# Machine-learning estimates for possibly hypothetical materials

fcc Pt (111) on top of CsCl-type SmRh (111), fit 3 / ML-r2SCAN+rVV10 (remark: this method failed a lab check) / work of separation 3.97 J/m²
F-43m ZnTe(110) on Fm-3m LiF(100) / ML-r2SCAN+rVV10 (remark: this method failed a lab check) / work of separation 0.16 J/m²
orthorhombic RuP₂ (001) on top of cubic PbTiO₃ (110) / ML-r2SCAN+rVV10 (remark: this method failed a lab check) / work of separation 1.64 J/m²
hexagonal PdTe (10-10) on top of cubic GaP (110) / ML-r2SCAN+rVV10 (remark: this method failed a lab check) / work of separation 0.78 J/m²
cubic Mo₃Ge (100) on top of tetragonal BiOCl (001) / ML-r2SCAN+rVV10 (remark: this method failed a lab check) / work of separation 0.82 J/m²
hexagonal Ho (10-11) on top of orthorhombic GeS (100) / ML-r2SCAN+rVV10 (remark: this method failed a lab check) / work of separation 2.63 J/m²
I4/mcm Ir3Si(101) on P63/mmc Nb4AlC3(0001) / ML-r2SCAN+rVV10 (remark: this method failed a lab check) / work of separation 5.60 J/m²
tetragonal ZrO₂ (001) on top of tetragonal Ba₂OTe (001) / ML-r2SCAN+rVV10 (remark: this method failed a lab check) / work of separation 0.51 J/m²
cubic CdF₂ (111) on top of rhombohedral Ba₃As₂O₈ (0001) / ML-r2SCAN+rVV10 (remark: this method failed a lab check) / work of separation 0.34 J/m²
tetragonal KAgO (101) on top of hexagonal Re (0001) / ML-r2SCAN+rVV10 (remark: this method failed a lab check) / work of separation 1.68 J/m²
monoclinic Cu₂SiS₃ (010) on top of tetragonal CdZnTe₂ (100) [zincblende (110)] / ML-r2SCAN+rVV10 (remark: this method failed a lab check) / work of separation 0.26 J/m²
cubic ZnSe (110) on top of orthorhombic Si₂N₂O (110), fit 4 / ML-r2SCAN+rVV10 (remark: this method failed a lab check) / work of separation 0.74 J/m²
hexagonal Co (10-11) on top of zircon-type ZrSiO₄ (110) / ML-r2SCAN+rVV10 (remark: this method failed a lab check) / work of separation 1.25 J/m²
tetragonal SnO₂ (110) on top of cubic TiC (100) / ML-r2SCAN+rVV10 (remark: this method failed a lab check) / work of separation 1.38 J/m²
cubic LaS (100) on top of cubic AlAs (110) / ML-r2SCAN+rVV10 (remark: this method failed a lab check) / work of separation 1.04 J/m²
Fm-3m BaS(100) on Pmn21 Ag2ZnSiS4(110) / ML-r2SCAN+rVV10 (remark: this method failed a lab check) / work of separation 0.53 J/m²
bcc Ta (110) on top of rhombohedral Ga₃PO₇ (11-20) / ML-r2SCAN+rVV10 (remark: this method failed a lab check) / work of separation 3.31 J/m²
CsCl-type PrHg (110) on top of cubic MgAl₂O₄ (111), fit 3 / ML-r2SCAN+rVV10 (remark: this method failed a lab check) / work of separation 2.61 J/m²
hexagonal GaN (10-10) on top of tetragonal HfO₂ (100) / ML-r2SCAN+rVV10 (remark: this method failed a lab check) / work of separation 1.69 J/m²
PbFCl-type BaHCl (001) on top of cubic Ge (110), fit 3 / ML-r2SCAN+rVV10 (remark: this method failed a lab check) / work of separation 0.28 J/m²
A15 Nb₃Au (111) on top of cubic GaAs (111)A, fit 2 / ML-r2SCAN+rVV10 (remark: this method failed a lab check) / work of separation 3.08 J/m²
α2-Ti₃Al (10-10) on top of cubic TaC (100) / ML-r2SCAN+rVV10 (remark: this method failed a lab check) / work of separation 3.48 J/m²
orthorhombic PtGe (101) on top of monoclinic MnPS₃ (001) / ML-r2SCAN+rVV10 (remark: this method failed a lab check) / work of separation 0.43 J/m²
Pm-3m CoAl(110) on P-43m Cu3TaS4(100) / ML-r2SCAN+rVV10 (remark: this method failed a lab check) / work of separation 1.15 J/m²